## ordered Mg0.5Cd0.5SiP2 [I-4], P-site C
ML-r²SCAN with HSE06 band edges results
remark: further charges may be stable
(0/-) CTL above the VBM: 0.28 eV

## ordered BeGe0.5Si0.5P2 [I-4], Si-site Al
ML-r²SCAN with HSE06 band edges results
remark: further charges may be stable
(0/-) CTL above the VBM: 0.05 eV

## AlIn2Sb3 [I-4m2], In-site Mg
ML-r²SCAN+rVV10 with HSE06 band edges results
remark: further charges may be stable
(0/-) CTL above the VBM: 0.02 eV

## BiY3Te6 [R-3m], Y vacancy
ML-r²SCAN+rVV10 with HSE06 band edges results
remark: further charges may be stable
(0/-) CTL above the VBM: 0.19 eV